# Predictions of a model fitted to DFT for possibly hypothetical materials (not simulated directly)

Task: estimate the ML-hybrid DFT (HSE06) result for Cs₂BeH₄ (Pnma, No. 62).
Answer: ε∞ 2.8

Task: estimate the ML-r2SCAN with HSE06 band edges result for Mg incorporated on the vanadium sublattice in Cs₃Bi₂NbV₂O₁₂ (Cc, No. 9) (remark: further charges may be stable).
Answer: (0/−) defect level above the top of the valence band 1.5 eV